Machine-learning estimates, not calculations

When Fm-3m CoSi2(111) on Pm-3m ScPt(110) is calculated with ML-predicted r²SCAN+rVV10, the work of separation is 3.1 J/m².

When olivine-type Ca₂GeO₄ (010) with a tetragonal Zr₃Ge (100) overlayer is calculated with ML-predicted r²SCAN+rVV10 (remark: this method failed a lab check: work of separation), the work of separation is 1.75 J/m².

We ran ML-predicted r²SCAN+rVV10 on orthorhombic GeF₂ (100) with an orthorhombic Nb₂C (100) overlayer (remark: this method failed a lab check: work of separation) and found that its work of separation is 3 J/m².

When cubic CaO (100) with a monoclinic Ba₃As₁₄ (011) overlayer is calculated with ML-predicted r²SCAN+rVV10, the work of separation is 0.16 J/m².

We ran ML-predicted r²SCAN+rVV10 on I4/mmm NbPd3(101) on P6/mmm LaCu2(10-11) and found that its work of separation is 3.1 J/m².

We ran ML-predicted r²SCAN+rVV10 on half-Heusler VFeSb (110) with a cubic GaAs (100) overlayer and found that its work of separation is 2.33 J/m².

We ran ML-predicted r²SCAN+rVV10 on fcc Ag (110) with a D022 NbGa₃ (001) overlayer and found that its work of separation is 2.02 J/m².

We ran ML-predicted r²SCAN+rVV10 on Fm-3m PrH2(111) on Immm RbO(011) (remark: this method failed a lab check: work of separation) and found that its work of separation is 0.2 J/m².

When Pnnm Bi2O2S(110) on Pnma CuSbS2(001) is calculated with ML-predicted r²SCAN+rVV10, the work of separation is 0.55 J/m².

We ran ML-predicted r²SCAN+rVV10 on Cmcm CaTi2O4(001) on Fm-3m LaSe(100) and found that its work of separation is 1.09 J/m².

We ran ML-predicted r²SCAN+rVV10 on cubic K₂PdCl₆ (111) with a hexagonal CaAgP (0001) overlayer and found that its work of separation is 1.51 J/m².

When tetragonal RbAlF₄ (001) with a pyrochlore Bi₂Ir₂O₇ (100) overlayer is calculated with ML-predicted r²SCAN+rVV10 (remark: this method failed a lab check: work of separation), the work of separation is 0.61 J/m².